Estimated by a model fitted to DFT

{"compound": "cubic NaF(100)/tetragonal CaMoO4(001) stack", "method": "estimated r²SCAN+rVV10", "work of interfacial separation [J/m2]": 0.4}
{"compound": "I4/mmm ZrAl3(001) on P-3m1 Pr2O2Se(01-11)", "method": "estimated r²SCAN+rVV10", "remark": "this method failed a lab check: work of separation", "work of interfacial separation [J/m2]": 1.3}